Output of a DFT surrogate for real and hypothetical materials.

When Cmcm MgTi2O5(001) on F-43m ZnTe(110) is calculated with ML-r2SCAN+rVV10 with HSE06 band edges, the valence offset (film less substrate) is -2.64 eV.
We ran ML-r2SCAN+rVV10 with HSE06 band edges on CrVO4-type InVO4(001) grown on cubic BaTe(100) and found that its valence offset (film less substrate) is -2.63 eV.